At the ML-DFT (r2SCAN) level, a neutral Fe vacancy in Fe [P4132] (Fe-rich) shows an energy of formation of 1.74 eV.
At the ML-DFT (r2SCAN) level, a neutral O vacancy in Cu2HgGeO4 [I-42m] (O-rich) shows an energy of formation of 2.31 eV.
According to an ML model of a dielectric-dependent hybrid + spin-orbit coupling, the interface of YAl0.5Sc0.5O3 with Ba0.5Pb0.5Zr0.5Ge0.5O3, pseudomorphic on SrZrO3(001) (remark: this method failed a lab check) has a conduction band offset ΔEc (positive if lower in YAl0.5Sc0.5O3) of -1.33 eV.
According to ML-DFT-PBEsol, Ni7Rh [Fm-3m] has a resistivity ρ at 300 K of 3.73 μΩ cm.
According to ML-DFT (r2SCAN), the a-SiO2/a-HfO2 heterostructure with a ternary oxide interlayer of 50 cation% Sr and 50 cation% Ra (remark: a learned potential made the glass; this method failed a lab check; the HfO2 is largely crystalline) has a threshold voltage shift of -1.192 V.
At the ML-HSE06 + spin-orbit coupling level, the interface of In0.375Al0.625As0.75Sb0.25 with AlP0.5625Sb0.4375, pseudomorphic on In0.55Ga0.45As(001) (remark: this method failed a lab check) shows a valence band offset ΔEv (positive if lower in AlP0.5625Sb0.4375) of 0.13 eV.
According to ML-DFT (r2SCAN), a neutral Ge vacancy (V_Ge) in GeTi [Pnma] (under germanium-rich conditions) has an energy of formation of 2.13 eV.
According to ML-DD-RSH-CAM, O vacancy in La2O3 [C2/m] (remark: further charges may be stable) has an ε(0/+) − Ev of 5.13 eV.